Properties predicted by machine learning for possibly hypothetical materials.

Y3Zr3Sb7Pb2 in P2/m, #10 / ML-r²SCAN / bulk modulus: 67 GPa
Ca4Mg2Cd6Ga3O3 in I-42d / ML-r2SCAN, quasi-harmonic to first order / mean linear thermal expansion at 300 K by r2SCAN: 17 10⁻⁶/K